Surrogate-model predictions

HfO2 (hafnia) (No. 29), nearest-neighbor Na_Hf–Y_Hf pair by ML-predicted HSE06 hybrid DFT => pair binding energy (Na_Hf^{0} + Y_Hf^{-} -> (Na_Hf–Y_Hf)^{-}, positive means attraction) 0.39 eV